Neural-network predictions for real and hypothetical materials (not first-principles results)

1. MoReSe2 (space group P63/mmc): ML-DFT-r2SCAN (remark: probably metallic, and in good metals electrons carry most of the heat) minimum lattice thermal conductivity 0.591 W m-1 K-1
2. RhFe2Ga2 (space group P-3m1): ML-DFT-r2SCAN (remark: probably metallic, and in good metals electrons carry most of the heat) minimum lattice thermal conductivity 1.02 W m-1 K-1